We used a machine-learned model to estimate what the named method would give for every value below; these are not calculations or measurements. Some random noise has been added.

Note on a vacancy of O next to interstitial Ni in MgO (Fm-3m): complex binding energy (neutral pair from neutral constituents, positive if bound) with surrogate HSE06 is about 5.61 eV.
In this work, the interface segregation energy for a single N atom replacing Ge at the NiAs (NiAs type)/Ge(001) interface (remark: an idealized interface) at the surrogate r2SCAN level is -2.0 eV.
The surrogate r2SCAN value of the segregation energy per dopant atom for Zr₅Ge₃ on Ge(110) with the Sb-on-Ge substitution at the interface (remark: an idealized interface) is -1.1 eV.
In the case of an aluminum atom occupying a germanium lattice site paired with an interstitial scandium atom in zinc blende SiGe (an ordered alloy), the binding energy (positive if they attract) (between neutral defects) from surrogate HSE06 is 2.13 eV.
In the surrogate HSE06 description of a vacancy decorated with two Zn and two Ga on adjacent substitutional sites in α-germanium (remark: all defects neutral), the total binding energy is 3.2 eV.
Turning to the Al_Ge–Cu_i pair in Ge (germanium), the surrogate HSE06 binding energy Eb (> 0 is attractive) for neutral pair from neutral constituents amounts to about 1.37 eV.
We report the surrogate HSE06 binding energy (positive if they attract) (between neutral defects) for a nearest-neighbor Na_i–C_i pair in silicon-I as about 1.11 eV.
At the surrogate HSE06 level, the E_bind (neutral defects, isolated defects minus complex) for Mg(Zr)-H(i) in zircon (ZrSiO4) is 5.4 eV.
